A machine-learned model estimated all of the following values to approximate the stated functional; they are not calculations or measurements. Some random noise has been added.

When Mg at a site normally held by Si located at the Si(001)/TaS2 (relaxed from COD 9007815) boundary (remark: an idealized interface) is treated with ML-predicted r2SCAN, the segregation energy (dopant energy at the best interface site minus that inside the semiconductor) is -3.40 eV.
Property: pair binding energy (energy of the isolated neutral defects minus that of the neutral pair); system: substitutional Ga on the Hf site adjacent to Te substituting for O in hafnon, HfSiO4; ML-predicted HSE06 value: 2.8 eV.
Applied to a complex of La occupying one Si site and Zn occupying one Si site at nearest-neighbour separation in 4H-SiC, ML-predicted HSE06 gives the neutral-pair binding energy (positive when the pair is more stable than its separate neutral parts) as 0.58 eV.
In this work, the work of adhesion (energy per area to part the interface into relaxed surfaces, leaving the impurity where the energy is lower) for the La(111)/B-ended CuAl2-type Ta2B(001) interface after the addition of an amount of S equivalent to 1 ML (remark: this method has passed no lab check, and failed one on pairs that react) at the ML-predicted r2SCAN+rVV10 level is 2.26 J/m2.
With exchange and correlation described by ML-predicted HSE06, the pair binding energy for a single Ti atom replacing Sc and a vacant O site side by side in bixbyite Sc2O3 (remark: all defects neutral) is -0.71 eV.
Modelling a defect pair in monolayer WSe2 with the Be-on-W substitution next to a single vanadium atom replacing W with ML-predicted HSE06, one finds that the binding energy (separated minus paired, all defects neutral) is 0.6 eV.
The ML-predicted HSE06 value of the pair binding strength (energy by which the neutral pair lies below its separate neutral constituents) for the F_i defect and the Hf-on-Ge substitution on neighbouring sites in germanium is 2.1 eV.
The short answer is that the ML-predicted r2SCAN interfacial segregation energy for an interface between HfNi2Si2 and Si(111) containing a single Al atom replacing Si (remark: an idealized interface) is -0.94 eV.
The relaxed work of adhesion obtained with ML-predicted r2SCAN+rVV10 for Sn(100)/MoO2(-101) (tugarinovite structure) with C at a dose of 7.4e14 cm^-2 between film and substrate (remark: this method has passed no lab check, and failed one on pairs that react) is 0.8 J/m2.
The ML-predicted r2SCAN result for the relaxed film-substrate work of separation of Y(0001) bonded to Ta-ended CuAl2-type Ta2B(001) with Mn at a dose of 1.2e15 cm^-2 in between (remark: not checked against measurements) is 3.9 J/m2.
Result for bixbyite Sc2O3 with Pd at a site normally held by Sc sitting right next to P on the Sc sublattice, ML-predicted HSE06 level, pair stabilization energy (energy saved by combining two neutral defects into a neutral complex): 1.8 eV.
We consider W(110) on delafossite-type PtCoO2(11-20) with 2.6e14 atoms/cm² of B between them (remark: not checked against measurements), for which the ML-predicted r2SCAN separation energy per unit area (after relaxation, impurity kept on the side that minimizes the energy) is 3.8 J/m².
The ML-predicted HSE06 value of the association energy (energy released on pairing, with all species neutral) for one N atom in place of a host C atom and Ag at an interstitial site side by side in SiC (F-43m) is 1.7 eV.
